Neural-network predictions for possibly hypothetical materials.

Within ML-hybrid DFT (HSE06), Cs3Al2Sb3 (P21/m) is found to have an estimated E<sub>g</sub>^dir (with SOC) of 1.50 eV. Within ML-DFT (r2SCAN), tetragonal BaY<sub>3</sub>V<sub>4</sub>O<sub>16</sub> (P-4m2) is found to have an elastic constant C<sub>33</sub> of 223 GPa.